Estimates, from a fitted model

Columns: ML-estimated formation enthalpy [eV/atom]; ML-estimated highest phonon frequency [cm⁻¹]; ML-estimated room-temperature thermal conductivity [W/mK]
Cr₂.₇Mn₀.₃Ga | -0.12 313 10.8
Co₀.₄₅Ag₀.₅₅Cr₂S₄ | -0.78 394 1.92
AuPd₄ | -0.04 200 67
CaZr2SiI2N4 | -1.54 993 3.35
Ho2Cd2O5 | -2.74 611 3.01
Cs4SrBr6 (R-3c) | -2.20 132 0.57
Nb₅P₃ | -0.93 445 12.0
ScTl2 | -0.33 169 17.9
Ta₂O (P3̄1m) | -1.38 479 16.4
TiNi₂C | -0.47 593 15.9
ErSeI | -1.89 201 2.03